Approximate values from a learned model for known or invented materials (not first-principles results):

ML-DFT (r2SCAN) gives VMn2Ru (space group F-43m) an absorption of a small sphere in water (700 to 1350 nm) of 4.1 μm²/μm³.